All values below are estimates from a machine-learned model of what the named method would give, not calculations or measurements. Some random noise has been added.

With exchange and correlation described by ML-HSE06, the binding energy (separated minus paired, all defects neutral) for one Cr atom in an interstitial position immediately neighbouring a substitutional Cd atom in silicon is 2.2 eV.
Note on La at a site normally held by Ge next to S on a host lattice site in Ge: complex binding energy (sum of the two neutral formation energies minus that of the neutral pair) with ML-HSE06 is about 2.62 eV.
For a monovacancy with three C substituted in its first shell in silicon after capturing a single Ru interstitial, ML-HSE06 gives the trap binding energy (last interstitial only, all species neutral, positive if trapped) as 3.1 eV.
Within ML-HSE06, the defect-pair binding energy for germanium with an extra Zr atom between lattice sites sitting right next to one Al atom in place of a host Ge atom (remark: all defects neutral) comes to about 1.3 eV.
We report the ML-HSE06 neutral-pair binding energy (positive when the pair is more stable than its separate neutral parts) for the first-neighbour pair formed by Cu on the Ge sublattice and a single Ni atom replacing Ge in SiGe (F-43m) as about 0.18 eV.
The table lists the ML-HSE06 neutral-pair binding energy (positive when the pair is more stable than its separate neutral parts) for a single In atom replacing Ge and an extra Sc atom between lattice sites side by side in SiGe as about 1.8 eV.
For the Na interstitial attached to a cluster of three Se substituted next to a vacancy in silicon, the ML-HSE06 incremental binding energy (separate cluster and interstitial minus the combined complex, all neutral) is 1.8 eV.
The neutral-interstitial binding energy for interstitial Zn trapped by the dopant-decorated vacancy Sn3V in silicon, according to ML-HSE06, is 3.0 eV.
ML-HSE06 incremental binding energy (separate cluster and interstitial minus the combined complex, all neutral) for the defect in germanium made by adding the F_i defect to a cluster of two S substituted next to a vacancy: 1.81 eV.
Within the ML-HSE06 approximation, the incremental binding energy (separate cluster and interstitial minus the combined complex, all neutral) for the defect in Ge made by adding Pt at an interstitial site to a complex of one vacancy and two S on adjoining lattice sites takes the value 2.2 eV.
Using ML-HSE06, we find that the binding energy (drop in energy from two distant neutral defects to one neutral pair) for one Co atom in an interstitial position immediately neighbouring a single Sc interstitial in Si is 1.53 eV.
We report the ML-HSE06 pair binding strength (energy by which the neutral pair lies below its separate neutral constituents) for a complex of Ag substituting for Si and Sr substituting for Si at nearest-neighbour separation in SiGe, ordered as zinc blende (the real alloy is random) as 0.8 eV.
For the 1NN complex of a single F atom replacing Si with a single Zn atom replacing Ge in SiGe (F-43m), the neutral complex binding energy expected from ML-HSE06 is 2.1 eV.
Using ML-HSE06, we find that the pair binding strength (energy by which the neutral pair lies below its separate neutral constituents) for the nearest-neighbour pair of the H_Si substitutional defect and Ru at a site normally held by Ge in SiGe (F-43m) is 1.6 eV.
For a pair of adjacent defects in Si (Fd-3m) comprising an extra Pd atom between lattice sites and the Re-on-Si substitution, the association energy (energy released on pairing, with all species neutral) at the ML-HSE06 level of theory is 2.2 eV.
